Estimates, from a fitted model

Columns: ML-estimated bulk modulus [GPa]; ML-estimated thermal conductivity κ [W/(m K)]
TeCoPd3 134 10.4
Cs0.7Rb0.3 2.16 18.1
Ir0.9Ru0.1 (No. 225) 339 109
Al2FeS4 59 2.80
RbGdHo4S8 60 1.25
S50N2 10.4 1.91
CaYZnNi2 69 27.7
Zn(BrO3)2 20.8 1.67
NaErF4 (sodium erbium fluoride) 76 4.20
Mn0.2Zn0.8Te 45.4 3.94
MnSi(OH)6 57 1.93
Ca0.05Dy2Sr0.95Al2O7 182 3.32
YbOs2In2 130 9.6
Pd0.7Nb0.3 210 44.4
LiBaCl3 35.5 1.25
DyVTe4 36.0 2.51
Ca(HSe)2 20.3 4.17
Re1.8CS0.2 349 20.3
PbH 23.2 18.7
B8CdFe6Pr2Se25 49.8 1.68
K2Mn(CO3)2 58 2.26
ErRu4Ga12 120 7.8
TeCl2 14.9 1.22
Sm1.36Si2Mg1.64 71 11.7